| Crystal | Space group | Method | Adsorption energy of H by r2SCAN [eV] |
|---|---|---|---|
| (010)-oriented orthorhombic ScSnSe3 surface | #36 | ML-r²SCAN | 0.41 |